Surrogate-model predictions

* Fd-3m ScNi2(100) on P213 FeSi(100): ML-estimated r²SCAN+rVV10 (remark: this method failed a lab check: work of separation) work of separation 3.82 J/m²
* tetragonal molybdenum dioxide (100) covered by D88 pentatitanium trisilicide (0001): ML-estimated r²SCAN+rVV10 work of separation 2.94 J/m²
* cubic scandium trialuminide (110) covered by fcc gold(100): ML-estimated r²SCAN+rVV10 work of separation 3.3 J/m²
* cubic TiW(110) [bcc (110)] covered by cubic calcium(110): ML-estimated r²SCAN+rVV10 work of separation 1.87 J/m²
* cubic MgAg(100) covered by trigonal dititanium oxide (0001): ML-estimated r²SCAN+rVV10 work of separation 2.88 J/m²
* Pm-3m NbRh3(100) on Pnma Na2S5(011): ML-estimated r²SCAN+rVV10 (remark: this method failed a lab check: work of separation) work of separation 3.24 J/m²
* cubic V3Sb(100) covered by hexagonal titanium diboride (10-12): ML-estimated r²SCAN+rVV10 work of separation 4.21 J/m²
* rhombohedral bismuth(0001) covered by cubic iridium(100): ML-estimated r²SCAN+rVV10 work of separation 2.8 J/m²
* cubic lithium selenide (111) covered by fcc platinum(100): ML-estimated r²SCAN+rVV10 (remark: this method failed a lab check: work of separation) work of separation 1.23 J/m²
* monoclinic hafnium tritelluride (001) covered by orthorhombic Pd3Te2(010): ML-estimated r²SCAN+rVV10 work of separation 0.99 J/m²
* magnesium(0001)/SnO2-terminated barium stannate (001) (cubic perovskite structure) stack: ML-estimated r²SCAN+rVV10 (remark: this method failed a lab check: a work of adhesion's change between two substrates) work of separation 2.02 J/m²
* β-YSF(0001) covered by monoclinic yttrium disilicate (110): ML-estimated r²SCAN+rVV10 work of separation 1.5 J/m²